README: all listed values are machine-learned estimates of what the stated method would give and should not be cited as calculations or measurements. Some random noise has been added.

Evaluating the minimum segregation energy (interface minus semiconductor interior, at the most favourable site) for ZrGe on Si(100) with the C_i defect at the interface (remark: an idealized interface) with ML-predicted r2SCAN gives about -3.0 eV.
In the case of the silver-tellurium pair (Agᵢ–Te_O) in rutile tin(IV) oxide, the pairing energy for neutral pair from neutral constituents (isolated defects minus complex) from ML-predicted HSE06 is 0.48 eV.
For the NiAl(110)-on-CoSi$_2$(111) interface carrying silicon at 12.3 atoms per nm² (remark: this method has passed no lab check, and failed one on pairs that react), we find the ML-predicted r2SCAN+rVV10 relaxed adhesion energy (work per area to split the interface, minimized over which surface keeps the impurity) to be about 2.2 J m-2.
With exchange and correlation described by ML-predicted HSE06, the binding energy (positive if they attract) (between neutral defects) for a Sc-for-Al substitution complexed with a vanadium-for-La substitution in rhombohedral perovskite AlLaO$_3$ is about 0.64 eV.
Estimated interfacial work of separation (both surfaces relaxed, impurity retained by the one that binds it more strongly) for the Ni(111)-on-Ta-terminated ε-TaN-structured TaN(0001) interface carrying chlorine at a coverage of 0.15 ML (remark: not checked against measurements) (ML-predicted r2SCAN): 2.9 J m-2.
The work of separation that ML-predicted r2SCAN+rVV10 assigns to the Sn(100)/MoB$_2$(10$\bar{1}$4) stack with 9.6 oxygen atoms per square nanometre between the layers (remark: this method has passed no lab check, and failed one on pairs that react) is about 1.2 J m-2.
The ML-predicted r2SCAN work of separation (relaxed, with the impurity staying on whichever surface gives the lower energy) for an interface holding an amount of oxygen equivalent to 1.14 ML between Bi(0001) and B-terminated HfB$_2$(0001) (remark: not checked against measurements) is 0.47 J m-2.
For reference, the ML-predicted HSE06 pair binding energy (positive if bound) for neutral pair from neutral constituents for a H–Ru defect pair (H_Ge–Ru_i) in zinc blende Si0.5Ge0.5 (atomically ordered alloy) is 3.50 eV.
The ML-predicted r2SCAN+rVV10 relaxed work of adhesion for the Cu(001)/TiSi-terminated Ti$_5$Si$_3$(0001) interface with manganese at a dose of 6.3e14 cm^-2 (remark: this method has passed no lab check, and failed one on pairs that react) is 3.50 J m-2.
Method: ML-predicted r2SCAN; property: relaxed separation energy per unit area; structure: a film of Ba(110) on TaN-terminated Ta$_2$N(10$\bar{1}$1) with boron at a coverage of 0.75 ML at the interface (remark: not checked against measurements); value: 1.5 J m-2.
Within the ML-predicted r2SCAN approximation, the segregation energy (energy change on moving the dopant from inside the semiconductor to its most stable interface site) for carbon on the Si sublattice sitting between the NiGe film and the Si(110) surface (remark: an idealized interface) takes the value about -0.4 eV.
According to ML-predicted HSE06, the pairing energy (energy released on pairing) for neutral defects for the Li-Ag pair (LiSi–AgSi) in zinc-blende SiGe (chemically ordered alloy) equals 0.64 eV.
The ML-predicted r2SCAN result for the interfacial segregation energy (energy at the preferred interface site, taking the semiconductor interior as zero) of the cobalt interstitial at the boundary between Si(110) and a film of NiP (relaxed from COD 1537574) (remark: an idealized interface) is about -1.67 eV.
Q: What is the ML-predicted r2SCAN+rVV10 relaxed interfacial work of separation for a layer of Y(0001) on a substrate of YF$_3$(010) with 6.3 chlorine atoms per square nanometre sandwiched between them (remark: this method failed a lab check: a work of adhesion's change between two substrates)? A: about 0.6 J m-2.
ML-predicted HSE06 | the (V_Si–La_Ge) defect complex in zincblende SiGe (chemically ordered alloy) | binding energy (positive if bound) for neutral defects | about 3.5 eV
The ML-predicted r2SCAN+rVV10 value of the work of separation (relaxed, with the impurity staying on whichever surface gives the lower energy) for the Pt(111)/SnO$_2$(110) boundary decorated with 1.6 chromium atoms per square nanometre (remark: this method failed a lab check: a work of adhesion's change between two substrates) is 2.2 J m-2.
For NiAl(110)/N-terminated ε-TaN-structured TaN(11$\bar{2}$1) with boron at 0.50 monolayer coverage between film and substrate (remark: not checked against measurements), the ML-predicted r2SCAN relaxed work of separation is about 3.21 J m-2.
